Output of a DFT surrogate for known or invented materials (not simulated directly):

According to ML-r2SCAN meta-GGA, Fe5RhNi6 (Cmmm) has a plasma frequency ωp of 5.8 eV.
At the ML-r2SCAN meta-GGA level, tetragonal Y₂SrGe₄O₁₂(1 1 1) (P4/nbm) shows a surface energy σ of 1.2 J m⁻².
At the ML-r2SCAN with HSE06 band edges level, the Zr₃Cu₄Si₂–4H-SiC(0001) interface (remark: this method failed a lab check) shows a Schottky barrier Φn of 0.8 eV.
According to ML-r2SCAN meta-GGA, a neutral N vacancy in Sc17In3N9 (Pmma) (N-rich) has an energy of formation of 4.6 eV.
At the ML-r2SCANh level, Hf3TiSn4O12 (Pm) shows an E_f of -2.7 eV per atom.
According to ML-r2SCAN meta-GGA, Nb2Mo2C3 (P4) has a predicted electronic band gap of 0.0 eV.
According to ML-r2SCAN+rVV10, the Ni(001)/Li₂O(110) (antifluorite structure) interface (remark: this method failed a lab check) has a work of separation W_sep of 1.5 J m⁻².
At the ML-HSE06 hybrid DFT level, triclinic C₈H₂₂CeCl₃O₃(1 0 2) (P-1) (from the bulk band edges) shows an ionisation energy of 5.8 eV.
According to ML-r2SCAN meta-GGA, monoclinic NbRhSiO₆ (C2/c) has an E_f of -2.3 eV per atom.
At the ML-r2SCAN with HSE06 band edges level, a scandium antisite on the strontium site (Sc_Sr) in rhombohedral RhScSr₃O₆ (R-3c) (Δμ at the growth limit of lowest defect ΔHf) (remark: further charges may be stable) shows a midgap formation energy of 2.2 eV.
At the ML-r2SCAN meta-GGA level, monoclinic Au₂Ba₃Si₄ (C2/m) shows a plasma frequency ωp of 2.9 eV.
At the ML-r2SCAN with HSE06 band edges level, MoNi4 on AlGaAs2(001) (remark: this method failed a lab check) shows a Schottky barrier Φn of 1.0 eV.
According to ML-r2SCAN meta-GGA, BaBrF (P4/nmm) has an average LTC at room temperature excluding isotope scattering, from r2SCAN Boltzmann transport calculations of 2.4 W/mK.
At the ML-r2SCAN+rVV10 with HSE06 band edges level, 1L-HfS₂ in contact with AuIn₂(111) (remark: this method failed a lab check) shows a Schottky barrier Φn of 0.3 eV.
According to ML-r2SCAN+rVV10, Fm-3m TiN(100) on Fm-3m HfO2(110), fit 2 (remark: this method failed a lab check) has a work of separation W_sep of 1.5 J m⁻².
At the ML-r2SCAN meta-GGA level, tetragonal Pd₉Ga₆Zr₇Mg₂ (P4mm) shows an E_f of -0.7 eV per atom.
According to ML-r2SCAN meta-GGA, trigonal SnCu₂Tl₃F₉ (P-3m1) has an electron effective mass m* of 0.7 m0.
At the ML-r2SCAN+rVV10 level, amorphous Sn42Ga41Zn17 oxide (remark: a learned potential made the glass) shows an energy of formation of -1.8 eV per atom.
At the ML-r2SCAN, averaged at 300 K, over all directions level, monoclinic Sn₂MgLa₄CaO₁₂ (C2/c) shows an average hole effective mass of 2.4 m0.
According to ML-r2SCAN meta-GGA, a neutral missing palladium atom (v_Pd) in cubic MnHfPd₂ (Fm-3m) (Pd-rich chemical potentials) has an energy of formation of 1.8 eV.
At the ML-r2SCAN+rVV10 level, Li₂CeP₂(10-11) on a GaAs(100) substrate (remark: this method failed a lab check) shows a work of separation W_sep of 1.1 J m⁻².
According to ML-r2SCAN meta-GGA, cubic Ca₆SiO₈(1 1 0) (Fm-3m) has a surface energy σ of 1.1 J m⁻².
According to ML-r2SCAN meta-GGA, the (10-11) surface of Sc6SeO12 (R-3) has an ionisation energy of 6.7 eV.
According to ML-HSE06 + spin-orbit coupling, In0.5Ga0.5P/Al0.875Ga0.125Sb on GaAs(001) (remark: this method failed a lab check) has a conduction-band offset (Al₀.₈₇₅Ga₀.₁₂₅Sb minus In₀.₅Ga₀.₅P) of -0.2 eV.
According to ML-r2SCAN meta-GGA, CrV on top of a-ZrO₂ (remark: a learned potential made the glass; this method failed a lab check) has a Φm,eff of 4.0 eV.
At the ML-r2SCAN meta-GGA level, cubic AuNa₃ (Pm-3m) shows an E_f of -0.2 eV per atom.
At the ML-r2SCAN meta-GGA level, hexagonal AlHfSc₂Si₈ (P6/mmm) shows a B0 of 110 GPa.
At the ML-r2SCAN meta-GGA level, a neutral missing oxygen atom (v_O) in tetragonal Mn₃Mg₂Sb₂O₂ (I4/mmm) (O-rich chemical potentials) shows an energy of formation of 5.1 eV.
At the ML-r2SCAN meta-GGA level, tetragonal zinc thioaluminate (P-42m) (remark: without LO-TO splitting) shows a highest-frequency Γ mode without LO–TO splitting of 470 1/cm.
According to ML-r2SCAN meta-GGA, monoclinic HgK₂SiTe₂S₂ (C2) (300 K) has a lattice contribution to thermal conductivity in the isotopically pure limit of 0.4 W/mK.
At the ML-r2SCAN+rVV10 level, monoclinic MgAs₂Se₄ (C2/m) (300 K) shows a lattice contribution to thermal conductivity in the isotopically pure limit of 2.2 W/mK.
At the ML-r2SCAN+rVV10 level, monoclinic Y₄SeS₅ (P2/c) shows a B0 of 63 GPa.